Estimates for ideal, clean interfaces

Calculations on Pm-3m VRh3(110) on Fd-3m LaRu2(110) with ML-predicted r2SCAN+rVV10 yield an interfacial work of separation of 4.75 J/m2.
With ML-predicted r2SCAN+rVV10, we obtain for P63/mmc Ho(0001) on P63/mcm Y5Ge3(10-10) an interfacial work of separation of 2.49 J/m2.
Calculations on the LaZn<sub>5</sub>(0001) [P6/mmm]/TbHg(111) [Pm-3m] interface with ML-predicted r2SCAN+rVV10 yield an interfacial work of separation of 2.53 J/m2.
With ML-predicted r2SCAN+rVV10, we obtain for the Ni(110) [Fm-3m]/TeO<sub>2</sub>(100) [P4<sub>1</sub>2<sub>1</sub>2] interface (remark: this method failed a lab check: work of separation) an interfacial work of separation of 1.67 J/m2.
With ML-predicted r2SCAN+rVV10, we obtain for the YSi<sub>2</sub>(001) [I4<sub>1</sub>/amd]/CdSnP<sub>2</sub>(100) [I-42d] interface (remark: this method failed a lab check: work of separation) an interfacial work of separation of 1.21 J/m2.
With ML-predicted r2SCAN+rVV10, we obtain for Pnnm Ti2Se(100) on P42/mnm Ti2N(110) an interfacial work of separation of 3.46 J/m2.
With ML-predicted r2SCAN+rVV10, we obtain for Fm-3m ThGe(100) on P42/mnm CrO2(100) an interfacial work of separation of 2.54 J/m2.
Calculations on the Nb<sub>3</sub>Sn(111) [Pm-3n]/TiSi(001) [Pnma] interface with ML-predicted r2SCAN+rVV10 yield an interfacial work of separation of 3.54 J/m2.
Calculations on Pm-3m LuMg(100) on P63/mmc Ti(0001) with ML-predicted r2SCAN+rVV10 yield an interfacial work of separation of 3.14 J/m2.
Calculations on Pa-3 PdSb2(110) on F-43m SiGe(110) with ML-predicted r2SCAN+rVV10 (remark: this method failed a lab check: work of separation) yield an interfacial work of separation of 1.86 J/m2.
With ML-predicted r2SCAN+rVV10, we obtain for P63/mmc Ti2AlN(10-10) on I-42d CuInSe2(101) (remark: this method failed a lab check: work of separation) an interfacial work of separation of 1.35 J/m2.
With ML-predicted r2SCAN+rVV10, we obtain for the Au(110) [Fm-3m]/Nd<sub>2</sub>O<sub>2</sub>Se(0001) [P-3m1] interface (remark: this method failed a lab check: work of separation) an interfacial work of separation of 1.02 J/m2.